Estimates for ideal, clean interfaces

| Formula | Functional | Remark | Work of separation [J m⁻²] |
|---|---|---|---|
| Cmcm BaPd(111) on P63/mmc Nb2GaC(0001) | estimated r²SCAN+rVV10 | - | 2.44 |
| cubic ZrC(100)/tetragonal Ni2B(101) interface | estimated r²SCAN+rVV10 | - | 3.5 |
| hexagonal Nb3Se4(10-10)/hexagonal Zr5Si3(10-10) interface | estimated r²SCAN+rVV10 | - | 2.29 |
| Sc(0001) on TaSi2(10−11) (C40 structure) | estimated r²SCAN+rVV10 | this method has passed no lab check, and failed one on pairs that react | 3.32 |